{"formula": "LaCu", "sg": "Pm-3m", "case": "pair of La_Cu and Cu_La antisite defects, charge: 0", "xc": "ML-DFT (r2SCAN)", "formation energy of a close antisite pair [eV]": 2.54}
{"formula": "NdY3S6", "sg": "P2_1/m", "case": "pair of Nd_S and S_Nd antisite defects, charge: 0", "xc": "ML-r2SCAN+rVV10", "formation energy of a close antisite pair [eV]": 6.66}
{"formula": "CaFeIrSc2", "sg": "I-4m2", "case": "pair of Fe_Ir and Ir_Fe antisite defects, charge: 0", "xc": "ML-DFT (r2SCAN)", "formation energy of a close antisite pair [eV]": 0.10}
{"formula": "Y3NiGe5", "sg": "F-43m", "case": "pair of Y_Ni and Ni_Y antisite defects, charge: 0", "xc": "ML-r2SCAN+rVV10", "formation energy of a close antisite pair [eV]": 3.62}
{"formula": "Re3Au4", "sg": "C2/m", "case": "pair of Re_Au and Au_Re antisite defects, charge: 0", "xc": "ML-DFT (r2SCAN)", "formation energy of a close antisite pair [eV]": 1.39}
{"formula": "copper germanium selenide (Cu2GeSe3)", "sg": "Imm2", "case": "pair of Cu_Ge and Ge_Cu antisite defects, charge: 0", "xc": "ML-DFT (r2SCAN)", "formation energy of a close antisite pair [eV]": 1.18}
{"formula": "LaCuSnSeS2", "sg": "Cmcm", "case": "pair of Se_La and La_Se antisite defects, charge: 0", "xc": "ML-r2SCAN+rVV10", "formation energy of a close antisite pair [eV]": 4.11}
{"formula": "La2O2Se", "sg": "P-3m1", "case": "O and Se on each other's sites, charge: 0", "xc": "ML-DFT (r2SCAN)", "formation energy of a close antisite pair [eV]": 3.28}
{"formula": "Ba6Ca3Mg", "sg": "P2_1/m", "case": "pair of Mg_Ba and Ba_Mg antisite defects, charge: 0", "xc": "ML-DFT (r2SCAN)", "formation energy of a close antisite pair [eV]": 0.36}
{"formula": "HgZn3S4", "sg": "Pmn2_1", "case": "pair of Hg_Zn and Zn_Hg antisite defects, charge: 0", "xc": "ML-r2SCAN+rVV10", "formation energy of a close antisite pair [eV]": 0.07}
{"formula": "ScInS2", "sg": "C2/c", "case": "pair of S_Sc and Sc_S antisite defects, charge: 0", "xc": "ML-r2SCAN+rVV10", "formation energy of a close antisite pair [eV]": 5.71}
{"formula": "Li5Au6Ge", "sg": "Immm", "case": "pair of Li_Ge and Ge_Li antisite defects, charge: 0", "xc": "ML-DFT (r2SCAN)", "formation energy of a close antisite pair [eV]": 0.11}
{"formula": "Ca2TaSe3N", "sg": "Pnma", "case": "pair of N_Se and Se_N antisite defects, charge: 0", "xc": "ML-DFT (r2SCAN)", "formation energy of a close antisite pair [eV]": 2.19}
{"formula": "LiCa(CO3)(OH)", "sg": "Pmn21", "case": "Li and Ca on each other's sites, charge: 0", "xc": "ML-DFT (r2SCAN)", "formation energy of a close antisite pair [eV]": 1.39}
{"formula": "Sc3P2Se", "sg": "P-3m1", "case": "pair of P_Se and Se_P antisite defects, charge: 0", "xc": "ML-DFT (r2SCAN)", "formation energy of a close antisite pair [eV]": 0.01}
{"formula": "NaZrGa2As3", "sg": "R3", "case": "Zr and Ga on each other's sites, charge: 0", "xc": "ML-DFT (r2SCAN)", "formation energy of a close antisite pair [eV]": 2.04}
{"formula": "Sc5Se4", "sg": "I4/m", "case": "Se and Sc on each other's sites, charge: 0", "xc": "ML-DFT (r2SCAN)", "formation energy of a close antisite pair [eV]": 4.44}
{"formula": "Cd4ZnS5", "sg": "R3m", "case": "Cd and Zn on each other's sites, charge: 0", "xc": "ML-DFT (r2SCAN)", "formation energy of a close antisite pair [eV]": -0.21}
{"formula": "Tl2Pt2O7", "sg": "Cmc2_1", "case": "pair of Tl_Pt and Pt_Tl antisite defects, charge: 0", "xc": "ML-DFT (r2SCAN)", "formation energy of a close antisite pair [eV]": 2.08}
{"formula": "copper indium diselenide (CuInSe2)", "sg": "I-42d", "case": "pair of Cu_In and In_Cu antisite defects, charge: 0", "xc": "ML-DFT (r2SCAN)", "formation energy of a close antisite pair [eV]": 0.83}
{"formula": "silver pyrovanadate (Ag4V2O7)", "sg": "C2/c", "case": "V–Ag exchange defect, charge: 0", "xc": "ML-DFT (r2SCAN)", "formation energy of a close antisite pair [eV]": 3.60}
{"formula": "Y2Pd", "sg": "Pnma", "case": "pair of Pd_Y and Y_Pd antisite defects, charge: 0", "xc": "ML-DFT (r2SCAN)", "formation energy of a close antisite pair [eV]": 2.55}
{"formula": "Nd2Cd6S9", "sg": "P31m", "case": "pair of Nd_S and S_Nd antisite defects, charge: 0", "xc": "ML-r2SCAN+rVV10", "formation energy of a close antisite pair [eV]": 6.25}
{"formula": "Ba3CdNb2O9", "sg": "P-3c1", "case": "Cd and Ba on each other's sites, charge: 0", "xc": "ML-r2SCAN+U", "formation energy of a close antisite pair [eV]": 2.44}